Estimated by a model fitted to DFT

Calculations on F on N's site next to Li on B's site in BN [F-43m] with estimated HSE06 (remark: shallow levels aren't counted) yield a (1-/0) defect level above the top of the valence band of 4.51 eV.

Calculations on F at an interstitial site paired with interstitial Si in 4H-SiC with ML-estimated HSE06 yield an E_bind for F_i[1-] + Si_i[1+] -> (F_i-Si_i)[0] (isolated defects minus complex) of 1.34 eV.

With estimated HSE06, we obtain for a C substitutional on Si paired with a Te substitutional on N in beta-Si3N4 an E_bind for p-type limit, E_F = E_v (isolated defects minus complex) of 1.95 eV.

With surrogate HSE06, we obtain for Re on Ga's site next to Sn on Ga's site in beta-Ga2O3 [C2/m] (remark: shallow levels aren't counted) a (2+/3+) defect level below the bottom of the conduction band of 2 eV.

Calculations on an As substitutional on In paired with Mn at an interstitial site in zinc-blende InP [No. 216] with ML-HSE06 (remark: shallow levels aren't counted) yield a (0/1+) defect level below the bottom of the conduction band of 0.2 eV.

With ML-predicted HSE06, we obtain for a Zr substitutional on La paired with F at an interstitial site in rhombohedral perovskite AlLaO3 an E_bind for neutral defects (isolated defects minus complex) of 4.34 eV.

Calculations on a Be substitutional on Si paired with a W substitutional on Si in sinoite (Si2N2O) with surrogate HSE06 (remark: shallow levels aren't counted) yield a (0/1+) defect level above the top of the valence band of 0.46 eV.

Calculations on a Lu substitutional on Al paired with Cu at an interstitial site in alpha-Al2O3 with estimated HSE06 yield an E_bind for p-type limit, E_F = E_v (isolated defects minus complex) of -0.14 eV.

Calculations on an As substitutional on O paired with a N substitutional on O in monoclinic HfO2 with ML-predicted HSE06 yield an E_bind for As_O[5+] + N_O[1+] -> (As_O-N_O)[6+] (isolated defects minus complex) of 2.3 eV.

Calculations on Cu on Zn's site next to Ga on O's site in wurtzite ZnO [P63mc] with ML-predicted HSE06 yield an E_bind for Cu_Zn[0] + Ga_O[1-] -> (Cu_Zn-Ga_O)[1-] (isolated defects minus complex) of 0.84 eV.

With surrogate HSE06, we obtain for diffusion of the S_F-V_F complex in fluorite-type CaF2 [No. 225] (neutral) a migration barrier of 1.75 eV.

Calculations on Cl migration by the vacancy mechanism in SrTiO3 [I4/mcm] (tetragonal, on O's site, paired with a vacancy of O, charge +1) with ML-predicted r2SCAN yield a migration barrier of 2.08 eV.